Estimates, from a fitted model

ML-estimated mean atomic volume [Å³]:
Rb3Ag8Se6: 25
LaGeOs: 22
Dy₅Mg₅Al₁₂Ru₄Si₆: 17.7
Ba2SbRuO6: 13.7
NaLiPH₄O₃F: 10.7
HfPtBr (hafnium platinum bromide): 21
K₁₅Sb₄ (potassium antimonide): 45
Sc₃GaO (scandium gallium oxide): 16.5
Ag₂SnAs₂Se₆: 25
AlSi₂ (aluminum silicide): 17.4
RbNiTe4HC2S2 [P21/c]: 26
SrVF₆ (strontium vanadium fluoride): 12.7
K₃TbTi₃H₂O₁₀: 13.3
CsGd₀.₉₂P₄Bi₀.₀₈O₁₂: 14.5
Ba₂WC₂ (barium tungsten carbide): 23
LiNO₂ [Imm2]: 11.0
Ag₃.₉₈Na₀.₀₂SeS: 20
K₃AlO₃ (potassium aluminum oxide) [C2/m]: 17.4
Mn-Ni compound MnNi₅: 11.4
Ta₂V₄SBr₁₀: 25
NaCu₄P₃O₁₂: 11.3
LaTiHO₄: 11.7
Er1.25Y0.75Si2O7 [C2/m]: 12.8
BaIn6O20Se2W2: 13.9
C₁₄H₁₀I₄FeSe₉ [P1̄]: 18.5
MnZrGa [P-62m]: 16.9
K₆AlSe₄Cl: 31
Ge₂Pt₂Sr: 19.4
Zr3MnBr4N2: 20
K₂GdAlSi₄O₁₂: 14.5
V-W compound V₀.₇₅W₀.₂₅ [P6₃/mmc]: 14.3
BaFe₂H₈Os: 9.7